Estimated by a model fitted to DFT

- 4H-silicon carbide, vanadium at the carbon position neighboring iron at the carbon position: surrogate HSE06 (remark: shallow levels aren't counted) transition level above valence band (+2/+1) 0.86 eV
- cubic InP (F-43m), Se_P substitution next to an extra, interstitial F atom: ML-HSE06 binding energy evaluated at mid-gap 0.43 eV